Rough figures, taken from calculations and perturbed at random

m-HfO2, nearest-neighbor pair of an extra, interstitial Cu atom and Sr in place of one Hf atom; approximate HSE06; location of ε(0/-1) above the valence band edge: 2.93 eV
HfZrO4 (Pc), substitutional W on the Hf site immediately neighbouring the N-on-O substitution, an ordered alloy; approximate HSE06 (remark: a level of N_O–W_Hf may be missing); ε(+3/+1) referenced to the valence band edge: 0.84 eV